Read every value below as a machine-learned estimate of what the stated method would give, not as a calculation or measurement. Some random noise has been added.

Using estimated HSE06, we find that the binding energy of the complex for neutral defects (energy released on pairing) for Ge on Si's site next to W on Si's site in diamond cubic Si (Fd-3m) is 0.0 eV.
System: the Cr(i)-Cu(i) complex in zinc-blende gallium antimonide (F-43m, #216); functional: estimated HSE06; binding energy Eb (positive if bound) for neutral defects: 0.3 eV.
Using estimated r2SCAN+rVV10, we find that the work of separation for the In(101)/Ta-terminated tungsten carbide-structured TaN(0001) stack with 12.0 atoms of H per square nanometre between the layers (remark: this method has passed no lab check, and failed one on pairs that react) is about 1.05 J/m².
Within the estimated r2SCAN approximation, the segregation energy per dopant atom for an extra Hf atom between lattice sites at the interface of a-Al0.6Ti0.4O1.7 on Si(001) (remark: an idealized interface; a learned potential made the glass) takes the value -2.68 eV.
Within the estimated r2SCAN approximation, the best-site segregation energy (interface minus semiconductor interior) for an extra Ti atom between lattice sites at an interface site in the Nb/Si(110) stack (remark: an idealized interface) takes the value -1.8 eV.
